Approximate values from a learned model for materials that may not exist (not first-principles results):

With ML-r2SCAN, we obtain for Y5Ru4Rh (P4/mmm, no. 123) a plasmonic quality −ε1/ε2 at 633 nm of 0.2. Calculations on PPb5 (Cmmm, no. 65) with ML-r2SCAN yield a reflectance (650 nm) of 69 %. Calculations on Sr2IrPtAl4 (Amm2, no. 38) with ML-r2SCAN yield a mean sound speed of 2.8 km/s. With ML-r2SCAN, we obtain for MnGe (P21/c) a Debye temperature of 354 K. With ML-r²SCAN shifted to the HSE06 gap, we obtain for Ba2VSe3F2 (Pnma, no. 62) a birefringence at 589 nm of 0.3. With ML-r2SCAN, we obtain for Ca2FeZn16 (R3m, no. 160) a rms Fermi velocity of 3.9 ×10⁵ m/s. Calculations on SrSi5Ir2 (Immm) with ML-r2SCAN yield an interband ε2 (0.5 eV) of 42. With ML-r²SCAN+rVV10 with HSE06 band edges, we obtain for a film of Al (111) on cubic Hf (110) (remark: this method failed a lab check) a hole barrier of 1.0 eV.